# Surrogate-model predictions

intermetallic PtIn(1110) (Imma) by ML-RPBE → N adsorption energy (RPBE) 1.73 eV
amorphous La54Hf26Al20 oxide by ML-r2SCAN with HSE06's shift (remark: a learned potential made the glass; this method failed a lab check) → predicted E_Tauc 5.47 eV
MgCd2Sb6 (magnesium cadmium antimonide) (F222) by ML-r2SCAN and r2SCAN+rVV10 → static ε_r 19.9
Dy3Fe2GaO9 (dysprosium iron gallium oxide) (Cc) by ML-HSE06, on the structure from r2SCAN+U → high-frequency dielectric constant 4.48